Surrogate-model predictions

P42/mnm SnO2(100) on C2/m As2Te3(001) by ML-r2SCAN+rVV10 -> work of separation 0.36 J/m²
P63/mmc V2GaC(0001) on P41212 SiO2(001) by ML-r2SCAN+rVV10 (remark: this method failed a lab check: work of separation) -> work of separation 2.88 J/m²
Fm-3m LuN(100) on R-3c NdAlO3(01-12) by ML-r2SCAN+rVV10 -> work of separation 1.06 J/m²
NiGe(001) on top of V2GaC(0001) by ML-r2SCAN+rVV10 -> work of separation 3.85 J/m²
NbRh3(111) on top of TbHg(110) by ML-r2SCAN+rVV10 -> work of separation 3.25 J/m²
Nb(110) on top of FePd(001) by ML-r2SCAN+rVV10 -> work of separation 4.69 J/m²
AlP(100) on top of NaLuS2(10-14) by ML-r2SCAN+rVV10 -> work of separation 1.11 J/m²
K2MgH4(001) on top of Cu2S(101) by ML-r2SCAN+rVV10 -> work of separation 0.63 J/m²
P63/mmc Zr(10-11) on Pm-3m ScF3(110) by ML-r2SCAN+rVV10 (remark: this method failed a lab check: work of separation) -> work of separation 1.43 J/m²
Pd(110) on top of Pd3B(001) by ML-r2SCAN+rVV10 -> work of separation 3.15 J/m²
Cs(110) on top of Pt(110) by ML-r2SCAN+rVV10 -> work of separation 1.45 J/m²
Bi2Ru2O7(100) on top of Bi2Ir2O7(100) by ML-r2SCAN+rVV10 -> work of separation 3.02 J/m²
AgBr(100) on top of AgLaOS(102) by ML-r2SCAN+rVV10 -> work of separation 0.91 J/m²
TaAs(001) on top of Zn2V2O7(110) by ML-r2SCAN+rVV10 (remark: this method failed a lab check: work of separation) -> work of separation 2.78 J/m²
Sr3SiO(010) on top of TbN(100) by ML-r2SCAN+rVV10 -> work of separation 0.91 J/m²
Zr2Ni(101) on top of PrOI(001) by ML-r2SCAN+rVV10 (remark: this method failed a lab check: work of separation) -> work of separation 0.55 J/m²
ZnTiO3(0001) on top of TlAgTe(001) by ML-r2SCAN+rVV10 -> work of separation 0.88 J/m²
Ia-3 Lu2O3(110) on R-3c LaAlO3(11-20) by ML-r2SCAN+rVV10 -> work of separation 1.84 J/m²
LaNi2(100) on top of LaCu2(10-11) by ML-r2SCAN+rVV10 -> work of separation 2.45 J/m²
NdSe(100) on top of PdGe(111) by ML-r2SCAN+rVV10 -> work of separation 1.83 J/m²
YB2(10-11) on top of ScAlN2(010) [wurtzite (10-10)] by ML-r2SCAN+rVV10 (remark: this method failed a lab check: work of separation) -> work of separation 3.01 J/m²
P42/mnm MgF2(110) on C2/c SnNb2O6(100) by ML-r2SCAN+rVV10 -> work of separation 0.19 J/m²
SrMg(111) on top of MgSiAs2(100) by ML-r2SCAN+rVV10 (remark: this method failed a lab check: work of separation) -> work of separation 2.11 J/m²
Nb2AlC(0001) on top of Sc2C(01-11) by ML-r2SCAN+rVV10 -> work of separation 3.53 J/m²